Estimated by a model fitted to DFT

surrogate r²SCAN+rVV10 gives the Pnma TiSi(210)/P41212 TeO2(100) interface (remark: this method failed a lab check: work of separation) an ideal work of separation of 1.24 J/m².
surrogate r²SCAN+rVV10 gives the P4132 Ta3Al2C(100)/I4/mmm WSi2(001) interface an ideal work of separation of 4.34 J/m².
surrogate r²SCAN+rVV10 gives the Fd-3m TiW(110) [bcc (110)]/Fm-3m RbCl(100) interface (remark: this method failed a lab check: work of separation) an ideal work of separation of 0.41 J/m².
surrogate r²SCAN+rVV10 gives P63/mmc Ta2AlC(0001) on P213 CoSi(111) an ideal work of separation of 5.37 J/m².
surrogate r²SCAN+rVV10 predicts that R-3m MoB2(01-12) on R-3m NiCl2(0001) (remark: this method failed a lab check: work of separation) has an ideal work of separation of 0.68 J/m².
surrogate r²SCAN+rVV10 predicts that the Fm-3m Pd(110)/P63/mmc ZrNi3(10-10) interface has an ideal work of separation of 4.34 J/m².
surrogate r²SCAN+rVV10 predicts that RuAl(110) in contact with FeB-structured TiB(101) (remark: this method has passed no lab check, and failed one on pairs that react) has an ideal work of separation of 4.02 J/m².
surrogate r²SCAN+rVV10 predicts that the R-3m TlBiTe2(0001)/P21/c Ba2TiO4(001) interface has an ideal work of separation of 0.64 J/m².